ML estimates for materials that may not exist:

Al0.125Ga0.875As0.8125P0.1875/AlGaP (Al content 50%) heterostructure, pseudomorphic on AlP(001); ML-HSE06+SOC (remark: this method failed a lab check); valence band discontinuity ΔEv (positive if higher in Al0.125Ga0.875As0.8125P0.1875) 0.82 eV
AlGaN (Al content 6.25%)/In0.0625Al0.75Ga0.1875N heterostructure, pseudomorphic on GaN(0001); ML-HSE06+SOC (remark: this method failed a lab check); conduction band discontinuity ΔEc (positive if higher in In0.0625Al0.75Ga0.1875N) 0.62 eV
melt-quenched amorphous 60.4SiO2·35.4CaO·4.2Al2O3; ML-DFT-r2SCAN (remark: a learned potential made the glass); zero-frequency dielectric constant 7.30
melt-quenched amorphous Y58B23P19; ML-DFT-r2SCAN (remark: a learned potential made the glass); density 4.36 g/cm^3
Li2VO4·H2O [P2_1, monoclinic]; ML-DFT-r2SCAN (remark: without LO-TO splitting); highest phonon wavenumber at q = 0 (without LO–TO splitting) 3775 cm⁻¹
ordered Ba0.5Sr0.5Br2 [P2_1/c, monoclinic]; ML-r2SCAN+rVV10 and HSE06; optical dielectric constant 3.10
bcc Cr, dilute limit of Al doping; ML-DFT-r2SCAN; solution energy referenced to the solute's elemental chemical potential -0.40 eV
CdSbS2F [Pc]; ML-HSE06+D3; E_f -0.97 eV/atom
Ca4Ir2O9 [C2/m], (100) surface; ML-DFT-r2SCAN; E_surf 0.99 J/m2
Ni(O2)F [C2221]; ML-r2SCAN+U; plasma frequency ωp 1.38 eV
Y3Rh2 [P4/mbm, tetragonal]; ML-DFT-r2SCAN; predicted electronic band gap 0.00 eV
In0.5625Al0.4375As0.9375Sb0.0625/InAsP (P content 93.75%) heterostructure, pseudomorphic on InP(001); ML-HSE06+SOC (remark: this method failed a lab check); conduction band discontinuity ΔEc (positive if higher in InAs0.0625P0.9375) -0.14 eV
Ru(10-10) on Mg2NF(101); ML-r2SCAN+rVV10 with HSE06 band edges (remark: this method failed a lab check); n-SBH 1.72 eV
amorphous Y0.5Zr0.5O1.5As0.17 on 4H-SiC; ML-r2SCAN with hybrid band edges (remark: a learned potential made the glass; this method failed a lab check); conduction band discontinuity ΔEc (positive if higher in Y0.5Zr0.5O1.5As0.17) 0.11 eV
Y9Ti9AlCo3Ge2 [Pnma]; ML-DFT-r2SCAN; predicted electronic band gap 0.00 eV
Al(001)/ZrO2(210) (polar orthorhombic hafnia type) interface; ML-r2SCAN+rVV10 with HSE06 band edges; n-SBH 1.34 eV